A fitted model's guesses for materials that may not exist (not simulated directly):

With ML-r²SCAN, we obtain for rhombohedral In6IrS12 (R-3, rhombohedral) (remark: without LO-TO splitting) a top zone-centre optical mode of 375 cm-1.
Calculations on Bi2(SO4)3 (P-3c1) with ML-r2SCAN+rVV10 (remark: without LO-TO splitting) yield a top zone-centre optical mode of 1263 cm-1.
With ML-r2SCAN+rVV10, we obtain for NiNb8PTe8 (C2/m) (remark: without LO-TO splitting) a top zone-centre optical mode of 354 cm-1.
Calculations on monoclinic RbTmS2 (Cm, monoclinic) with ML-r²SCAN (remark: without LO-TO splitting) yield a top zone-centre optical mode of 282 cm-1.
Calculations on cubic RbPd2F6 (Fd-3m, cubic) with ML-r²SCAN (remark: without LO-TO splitting) yield a top zone-centre optical mode of 497 cm-1.
Calculations on Hf3SeS5 (Cm) with ML-r2SCAN+rVV10 (remark: without LO-TO splitting) yield a top zone-centre optical mode of 336 cm-1.
Calculations on monoclinic CsKAgNbS4 (C2/c, monoclinic) with ML-r2SCANh (remark: without LO-TO splitting) yield a top zone-centre optical mode of 449 cm-1.
Calculations on tetragonal NiAs2O4 (P42/mbc, tetragonal) with ML-r2SCAN+U (remark: without LO-TO splitting) yield a top zone-centre optical mode of 814 cm-1.